ML-r2SCAN gives Tm2OsB6 [Pbam] (remark: 4f levels left out) an estimated band gap of 0.00 eV. ML-r2SCAN gives paired Zn-on-Ba and Ba-on-Zn antisites in BaZn3Al4 [P4/mmm] (charge: 0) a ΔE for site exchange of a nearby atom pair of 3.64 eV.